Q: What does ML-r2SCAN with hybrid band edges give for amorphous SmTaO4/GaN (remark: a learned potential made the glass; this method failed a lab check; 4f levels left out)?
A: The CBO (SmTaO4 relative to GaN) is 1.61 eV.

Q: What does ML-r2SCAN with hybrid band edges give for amorphous B0.6Si0.4O1.03N0.44/GaN (remark: a learned potential made the glass; this method failed a lab check)?
A: The CBO (B0.6Si0.4O1.03N0.44 relative to GaN) is 4.08 eV.